Task: estimate the ML-r2SCAN+rVV10 result for a bilayer of NbS₃ (remark: this method failed a lab check).
Answer: work of adhesion (Wad) 0.337 J/m²

Task: estimate the ML-r2SCAN+rVV10 result for a bilayer of SbTiSe₄ (remark: this method failed a lab check).
Answer: work of adhesion (Wad) 0.323 J/m²

Q: What does ML-r2SCAN+rVV10 give for a bilayer of CoSe (remark: this method failed a lab check)?
A: The work of adhesion (Wad) is 0.380 J/m².

Task: estimate the ML-r2SCAN+rVV10 result for a bilayer of KTc₂O₄F₇ (remark: this method failed a lab check).
Answer: work of adhesion (Wad) 0.284 J/m²

Q: What does ML-r2SCAN+rVV10 give for a bilayer of As₂S₃ (remark: this method failed a lab check)?
A: The work of adhesion (Wad) is 0.261 J/m².

Q: What does ML-r2SCAN+rVV10 give for a bilayer of Pb₂Sb₂S₅ (remark: this method failed a lab check)?
A: The work of adhesion (Wad) is 0.297 J/m².

Task: estimate the ML-r2SCAN+rVV10 result for a bilayer of PdSbS (remark: this method failed a lab check).
Answer: work of adhesion (Wad) 0.504 J/m²

Task: estimate the ML-r2SCAN+rVV10 result for a bilayer of MnO (remark: this method failed a lab check).
Answer: work of adhesion (Wad) 0.434 J/m²

Task: estimate the ML-r2SCAN+rVV10 result for bilayer Fe2TeS4 (remark: this method failed a lab check).
Answer: work of adhesion (Wad) 0.439 J/m²

Q: What does ML-r2SCAN+rVV10 give for a bilayer of HgBr₂ (remark: this method failed a lab check)?
A: The work of adhesion (Wad) is 0.234 J/m².

Q: What does ML-r2SCAN+rVV10 give for a bilayer of NbTaTe₃ (remark: this method failed a lab check)?
A: The work of adhesion (Wad) is 0.354 J/m².

Q: What does ML-r2SCAN+rVV10 give for a bilayer of OSb (remark: this method failed a lab check)?
A: The work of adhesion (Wad) is 0.397 J/m².

Task: estimate the ML-r2SCAN+rVV10 result for a bilayer of Cu₂WS₄ (remark: this method failed a lab check).
Answer: work of adhesion (Wad) 0.274 J/m²

Q: What does ML-r2SCAN+rVV10 give for a bilayer of PdTeSe (remark: this method failed a lab check)?
A: The work of adhesion (Wad) is 0.597 J/m².

Q: What does ML-r2SCAN+rVV10 give for a bilayer of SnSb₂Te₄ (remark: this method failed a lab check)?
A: The work of adhesion (Wad) is 0.326 J/m².

Q: What does ML-r2SCAN+rVV10 give for bilayer NbOF3 (remark: this method failed a lab check)?
A: The work of adhesion (Wad) is 0.341 J/m².

Q: What does ML-r2SCAN+rVV10 give for a bilayer of TaFeTe₂ (remark: this method failed a lab check)?
A: The work of adhesion (Wad) is 0.361 J/m².

Q: What does ML-r2SCAN+rVV10 give for bilayer black P (remark: this method failed a lab check)?
A: The work of adhesion (Wad) is 0.374 J/m².

Q: What does ML-r2SCAN+rVV10 give for a bilayer of BiS₂ (remark: this method failed a lab check)?
A: The work of adhesion (Wad) is 0.374 J/m².

Q: What does ML-r2SCAN+rVV10 give for a bilayer of CoS (remark: this method failed a lab check)?
A: The work of adhesion (Wad) is 0.412 J/m².

Q: What does ML-r2SCAN+rVV10 give for a bilayer of AlPdTe (remark: this method failed a lab check)?
A: The work of adhesion (Wad) is 0.363 J/m².

Q: What does ML-r2SCAN+rVV10 give for bilayer MnBi2Te4 (remark: this method failed a lab check)?
A: The work of adhesion (Wad) is 0.301 J/m².

Task: estimate the ML-r2SCAN+rVV10 result for a bilayer of Ta₂Te (remark: this method failed a lab check).
Answer: work of adhesion (Wad) 0.524 J/m²

Q: What does ML-r2SCAN+rVV10 give for a bilayer of BiBr₃ (remark: this method failed a lab check)?
A: The work of adhesion (Wad) is 0.179 J/m².

Task: estimate the ML-r2SCAN+rVV10 result for a bilayer of BiSSe (remark: this method failed a lab check).
Answer: work of adhesion (Wad) 0.350 J/m²

Task: estimate the ML-r2SCAN+rVV10 result for a bilayer of NbPdTe₅ (remark: this method failed a lab check).
Answer: work of adhesion (Wad) 0.357 J/m²

Task: estimate the ML-r2SCAN+rVV10 result for a bilayer of Sc₂S₂O₉ (remark: this method failed a lab check).
Answer: work of adhesion (Wad) 0.306 J/m²

Q: What does ML-r2SCAN+rVV10 give for a bilayer of KGe₂H₃O₃ (remark: this method failed a lab check)?
A: The work of adhesion (Wad) is 0.261 J/m².

Task: estimate the ML-r2SCAN+rVV10 result for a bilayer of Ni₂PCl₂ (remark: this method failed a lab check).
Answer: work of adhesion (Wad) 0.280 J/m²

Q: What does ML-r2SCAN+rVV10 give for bilayer CaHBr (remark: this method failed a lab check)?
A: The work of adhesion (Wad) is 0.278 J/m².

Task: estimate the ML-r2SCAN+rVV10 result for a bilayer of TaSe₂I₂ (remark: this method failed a lab check).
Answer: work of adhesion (Wad) 0.233 J/m²

Task: estimate the ML-r2SCAN+rVV10 result for bilayer MgIn2Te4 (remark: this method failed a lab check).
Answer: work of adhesion (Wad) 0.241 J/m²